Surrogate-model predictions

Crystal & Method & Remark & Separation work [J m-2] \\
\hline
I4/m Ti4O5(001) on I4/mmm WSi2(001) & ML-predicted r²SCAN+rVV10 & - & 2.65 \\
NbIr3(111) [Pm-3m] grown on Nb4AlC3(0001) [P6_3/mmc] & ML-predicted r²SCAN+rVV10 & - & 5.46 \\
P4/mmm FeNi(001) on Pm-3m CuAu3(111) & ML-predicted r²SCAN+rVV10 & - & 3.51 \\
Fe(110) [Im-3m] grown on V3Sb(110) [Pm-3n] & ML-predicted r²SCAN+rVV10 & - & 5.35 \\
Mg(10-10) [P6_3/mmc] grown on AlGaN2(100) [Pmc2_1] [wurtzite (11-20)] & ML-predicted r²SCAN+rVV10 & this method failed a lab check: work of separation & 1.77 \\
Au(100) [Fm-3m] grown on Rh(111) [Fm-3m] & ML-predicted r²SCAN+rVV10 & - & 3.18 \\
P21/c Pd7Se2(001) on P-421c Pd4Se(100) & ML-predicted r²SCAN+rVV10 & - & 2.99 \\
F-43m ZnTe(110) on Pnma LaYO3(100) & ML-predicted r²SCAN+rVV10 & - & 1.16 \\